Wherever a method is named below, the value is a machine-learned estimate of what it would give, not a calculation or measurement. Some random noise has been added.

For reference, the estimated r2SCAN+rVV10 relaxed film-substrate work of separation for the interface between NiAl(110) and rock salt-type HfN(001) containing 12.0 atoms/nm² of F (remark: this method has passed no lab check, and failed one on pairs that react) is 0.9 J/m².
Estimated HSE06 incremental interstitial binding energy for Fe at an interstitial site bound to the Ga4V cluster in Ge (Fd-3m) (remark: all defects neutral): 1.8 eV.
Evaluating the film-substrate work of separation (including relaxation, with the impurity remaining on the surface where it is more stable) for the Au(111)-on-Ti-ended PbTiO3(100) (tetragonal perovskite structure) interface carrying 1.4e15 B atoms per square centimetre (remark: this method failed a lab check: a work of adhesion's change between two substrates) with estimated r2SCAN+rVV10 gives about 1.7 J/m².
The estimated r2SCAN prediction for the segregation energy per atom (most stable interface position minus a position inside the semiconductor) of the CoSi2/SiGe(001) heterointerface hosting the vanadium interstitial (remark: an idealized interface) is -3.91 eV.
Based on estimated HSE06, the incremental binding energy (separate cluster and interstitial minus the combined complex, all neutral) for a vacancy decorated with three Be on adjacent substitutional sites in Si (Fd-3m) after capturing Li at an interstitial site is estimated at 1.8 eV.
If you need the binding energy for a defect pair in Ge (Fd-3m) with O at a site normally held by Ge next to one O atom in an interstitial position (remark: all defects neutral), estimated HSE06 gives 1.5 eV.
With estimated r2SCAN, the bulk-to-interface transfer energy (dopant energy at the best interface site minus that in the semiconductor) for an interface between RhSi and Ge(001) containing an extra Zn atom between lattice sites (remark: an idealized interface) is -1.9 eV.
For reference, the estimated HSE06 attachment energy (one extra neutral interstitial joining a neutral cluster, positive if bound) for one Hf atom in an interstitial position trapped by a vacancy with two As on neighbouring lattice sites in Si is about 3.05 eV.
The estimated r2SCAN+rVV10 functional places the separation energy per unit area (after relaxation, impurity kept on the side that minimizes the energy) for WO3(010) (monoclinic tungsten trioxide structure) coated with Re(0001), with 4.5 O atoms per square nanometre at the boundary (remark: this method failed a lab check: a work of adhesion's change between two substrates) at about 1.1 J/m².
At the estimated HSE06 level, the defect binding energy (pair and separate parts all uncharged, positive means bound) for an empty Sn lattice site and the Co-on-Sn substitution on neighbouring sites in litharge-type SnO is 0.2 eV.
Checked the estimated HSE06 binding energy (cost of moving the two defects far apart, all species neutral) for a single Re atom replacing Ge adjacent to B occupying one Ge site in SiGe (F-43m) and got about 0.2 eV.
Q: What is the estimated r2SCAN bulk-to-interface transfer energy (dopant energy at the best interface site minus that in the semiconductor) for one C atom in an interstitial position located at the Si(110)/Cu (fcc) boundary (remark: an idealized interface)? A: -1.17 eV.
